Output of a DFT surrogate for real and hypothetical materials (not simulated directly):

According to ML-HSE06, of the electrons alone, at long wavelengths, Na3As4OBr6F7 in P1 has an optical anisotropy Δn of 0.23. According to ML-r²SCAN, CdLa2Sc2O7 in #136 has an optical anisotropy Δn of 0.02. At the ML-r2SCAN+U and HSE06 level, AgVO(PO4) in #19 shows an optical anisotropy Δn of 0.13. At the ML-HSE06, of the electrons alone, at long wavelengths level, Bi2Ge3O9 in P63/m shows an optical anisotropy Δn of 0.04. According to ML-r²SCAN, MgBi2Cl8 in #14 has an optical anisotropy Δn of 0.17. At the ML-HSE06 level, Ba3NiP2O9 in C2 shows an optical anisotropy Δn of 0.03. According to ML-r²SCAN, CaGa2As2O7 in #155 has an optical anisotropy Δn of 0.12. According to ML-HSE06, NiPdF4 in #140 has an optical anisotropy Δn of 0.06. At the ML-r2SCAN+U and HSE06 level, Ca3Fe3VSi2O14 in #150 shows an optical anisotropy Δn of 0.10. According to ML-PBE0, of the electrons alone, at long wavelengths, Ga2Ti2O7 in #12 has an optical anisotropy Δn of 0.10. According to ML-r2SCAN, of the electrons alone, at long wavelengths, Rb3Y2(AsO4)3 in #167 has an optical anisotropy Δn of 0.02. At the ML-HSE06 level, Sn4Ge8Te9S3 in #8 shows an optical anisotropy Δn of 0.78. According to ML-r2SCAN and r2SCAN+rVV10, Bi3InS6 in Cmc21 has an optical anisotropy Δn of 0.11. According to ML-HSE06, AgLaMgTeO6 in #18 has an optical anisotropy Δn of 0.04. According to ML-r²SCAN, Na2GeP2O7 in #15 has an optical anisotropy Δn of 0.06. At the ML-r2SCAN and r2SCAN+rVV10 level, Ag2ZnSiTe4 in I-42m shows an optical anisotropy Δn of 0.09. According to ML-r²SCAN, RbSiTe2 in #42 has an optical anisotropy Δn of 0.45. At the ML-HSE06 level, BaTi4O9 in P4/n shows an optical anisotropy Δn of 0.07. According to ML-HSE06, on the structure from r2SCAN+U, of the electrons alone, at long wavelengths, Hg2TeO5 in Pna21 has an optical anisotropy Δn of 0.12. According to ML-HSE06, La3AgO5 in #62 has an optical anisotropy Δn of 0.04. According to ML-HSE06, Cs6Sm4Tc4C3O23 in #1 has an optical anisotropy Δn of 0.11. At the ML-r2SCANh, of the electrons alone, at long wavelengths level, BaYAgO3 in #63 shows an optical anisotropy Δn of 0.07. According to ML-HSE06, TiOS in P4/nmm has an optical anisotropy Δn of 0.53. According to ML-HSE06, V3NpO6 in #146 has an optical anisotropy Δn of 0.12.